Surrogate-model predictions

According to ML-estimated r²SCAN+rVV10, Pm-3m LuMg(110) on Pm-3m TmTl(110) has a W_sep of 2.24 J/m2. According to ML-estimated r²SCAN+rVV10, barium cerate (010) (Pnma)/magnesium fluoride (110) (P42/mnm) has a W_sep of 1.06 J/m2. According to ML-estimated r²SCAN+rVV10, hafnium nitride (100) (Fm-3m)/molybdenum disulfide (0001) (R3m) (remark: this method failed a lab check: work of separation) has a W_sep of 1.24 J/m2. At the ML-estimated r²SCAN+rVV10 level, P63/mmc NbSe2(0001) on P4/nmm CuMnAs(100) shows a W_sep of 1.1 J/m2. According to ML-estimated r²SCAN+rVV10, Cmc21 SrBi2Ta2O9(100) on Pnma BaCO3(101) has a W_sep of 0.87 J/m2. At the ML-estimated r²SCAN+rVV10 level, an yttrium(0001)/aluminum fluoride (10−10) stack (remark: this method failed a lab check: a work of adhesion's change between two substrates) shows a W_sep of 1.83 J/m2. According to ML-estimated r²SCAN+rVV10, K2PtS2(011) (Immm)/nickel oxide (100) (Fm-3m) has a W_sep of 0.58 J/m2. According to ML-estimated r²SCAN+rVV10, CoSn(10-10) (P6/mmm)/YGe3(001) (Cmcm) has a W_sep of 2.35 J/m2. At the ML-estimated r²SCAN+rVV10 level, antimony(0001) (R-3m)/HoHg(100) (Pm-3m) shows a W_sep of 1.89 J/m2. At the ML-estimated r²SCAN+rVV10 level, tantalum monoboride (010) (Cmcm)/niobium diarsenide (20-1) (C2/m) shows a W_sep of 3.86 J/m2. At the ML-estimated r²SCAN+rVV10 level, V3Sb(111) (Pm-3n)/Zr2N2S(0001) (P63/mmc) (remark: this method failed a lab check: work of separation) shows a W_sep of 2.91 J/m2. At the ML-estimated r²SCAN+rVV10 level, PdHg(101) (P4/mmm)/tantalum hemicarbide (01-11) (P-3m1) shows a W_sep of 2.69 J/m2.